# Properties predicted by machine learning (not simulated directly)

Q: What does ML-r2SCAN give for the (201) facet of tetragonal YTi₄Ni₆As₅ in P4₂/mnm?
A: The work function φ is 4.09 eV.

Q: What does ML-HSE06 on a learned potential's paths give for migration of the oxygen vacancy in tetragonal K₂UO₄ in I4/mmm (ion charge: -2, path: the easiest)?
A: The activation energy for migration is 0.58 eV.

Q: What does ML-r²SCAN+rVV10 with HSE06 band edges give for a vanadium nitride (100) contact to 1L-α-In₂Se₃ (octahedral indium down) (remark: this method failed a lab check)?
A: The φ_Bn is -0.50 eV.

Task: estimate the ML-r2SCAN result for amorphous SiO2/HfO2 with an oxide layer of 75% Cs and 25% V (remark: a learned potential made the glass; this method failed a lab check; the HfO2 is largely crystalline).
Answer: V_t shift -1.718 V

Task: estimate the ML-r2SCAN result for a neutral O vacancy in In16GaFe8Co7O48 in P3m1 (O-rich).
Answer: E_f 3.22 eV

Q: What does ML-r2SCAN give for K2La2AlNb2O10 in I4/mmm?
A: The estimated E_gap is 0.00 eV.

Q: What does ML-r2SCAN give for orthorhombic Zr₃Al₂Ag₂PdPt in Fmmm?
A: The ρ(300 K) is 57 μΩ·cm.

Q: What does ML-HSE06 on a learned potential's paths give for migration of the mercury vacancy in monoclinic HgV₂O₆ in C2/m (ion charge: 2, path: the easiest)?
A: The activation energy for migration is 0.78 eV.

Q: What does ML-r2SCAN give for amorphous Ni52Ca25B23 (remark: a learned potential made the glass)?
A: The E_form is -0.16 eV per atom.

Task: estimate the ML model of a dielectric-dependent hybrid with spin–orbit coupling result for the BaSnₓTi₁₋ₓO₃ (x = 0.25)–Ba₀.₅Sr₀.₅Zr₀.₇₅Hf₀.₂₅O₃ heterointerface, coherently strained to (001)-oriented La₀.₅Y₀.₅Al₀.₅Sc₀.₅O₃ (remark: this method failed a lab check).
Answer: E_v(BaSn₀.₂₅Ti₀.₇₅O₃) - E_v(Ba₀.₅Sr₀.₅Zr₀.₇₅Hf₀.₂₅O₃) 0.43 eV

Task: estimate the ML-r²SCAN+rVV10 result for orthorhombic Al₂AmSe₄ in Cccm.
Answer: formation energy from the elements -1.35 eV per atom

Task: estimate the ML-r2SCAN result for the (311) facet of cubic In₇GaAs₈ in F4̄3m (from the bulk band edges).
Answer: IP 4.85 eV